Wherever a method is named below, the value is a machine-learned estimate of what it would give, not a calculation or measurement. Some random noise has been added.

Density functional theory with ML-predicted HSE06 puts the complex binding energy (neutral defects, positive = bound) for the (N(i)–Fe(i)) defect complex in rhombohedral AlLaO3 (R-3c, no. 167) at about 4.2 eV.
Q: What is the ML-predicted HSE06 binding energy of the complex (neutral pair from neutral constituents, energy cost of separating the pair) for the Hf–Nb complex (Hf_N–Nb_i) in sinoite (disilicon dinitride oxide)? A: 4.3 eV.
Using ML-predicted HSE06, we find that the binding energy E_b (isolated defects minus complex) for neutral defects for the complex formed by B-site Mo and an interstitial Cu atom (Mo(B)–Cu(i)) in zinc-blende BAs is 2.7 eV.
Method: ML-predicted HSE06; property: E_bind (isolated defects minus complex) for neutral pair from neutral constituents; structure: interstitial Hf next to interstitial Ti in BN (F-43m); value: about 3.0 eV.
The entry for interstitial platinum paired with interstitial lithium in 3C-GaP records the ML-predicted HSE06 binding energy (positive if they attract) (between neutral defects) as 1.29 eV.
Estimated binding energy (positive if they attract) (between neutral defects) for Pd on Zn's site next to interstitial C in wurtzite ZnO (P63mc) (ML-predicted HSE06): 3.3 eV.
For a Li–vacancy defect pair (Liᵢ–V_{O}) in rutile GeO₂ (P4₂/mnm), the ML-predicted HSE06 Eb for neutral pair from neutral constituents (positive means attraction) is 0.1 eV.
For reference, the ML-predicted HSE06 binding energy of the complex (neutral defects, positive = bound) for the complex formed by substitutional Sb on the Al site and a B interstitial (Sb_Al–B_i) in rhombohedral LaAlO3 (R-3c) is 0.0 eV.
Density functional theory with ML-predicted HSE06 puts the complex binding energy (energy released on pairing) for neutral defects for the Al–Co complex (Al_In–Co_i) in zinc-blende InP at about 0.62 eV.
The ML-predicted HSE06 value of the binding energy (positive if they attract) (between neutral defects) for C on O's site next to interstitial Sc in MgO (Fm-3m) is 8.27 eV.
Our ML-predicted HSE06 estimate of the neutral-pair binding energy for an extra chlorine atom on the monolayer trapped at the V_W defect in 1L-WS2 is -0.1 eV.
For the complex formed by substitutional Sr on the Ga site and substitutional Si on the Sb site (Sr$_\text{Ga}$–Si$_\text{Sb}$) in gallium antimonide GaSb, the complex binding energy for neutral pair from neutral constituents (positive = bound) at the ML-predicted HSE06 level of theory is 0.66 eV.
What does ML-predicted HSE06 give for the neutral-pair binding energy of a complex of antimony on the Se sublattice and a single Se vacancy at nearest-neighbour separation in 1L-WSe2? 0.49 eV.
The pairing energy for neutral pair from neutral constituents (energy cost of separating the pair) for substitutional silicon on the oxygen site paired with a tantalum interstitial defect in rhombohedral LaAlO3, according to ML-predicted HSE06, is 5.75 eV.
Evaluating the binding energy (positive if they attract) (between neutral defects) for F on N's site next to interstitial Ti in wurtzite GaN (P63mc) with ML-predicted HSE06 gives about 0.9 eV.
For the pair dissociation energy (energy needed to split the neutral pair into isolated neutral defects) of the nickel adatom and an adsorbed molybdenum atom side by side in 1L-MoTe2, ML-predicted HSE06 yields 2.3 eV.
The ML-predicted HSE06 value of the pair binding energy for neutral defects (positive means attraction) for the Si$_{Hf}$–Zr$_{i}$ pair in orthorhombic hafnium dioxide (Pca2$_{1}$, #29) is 3.4 eV.
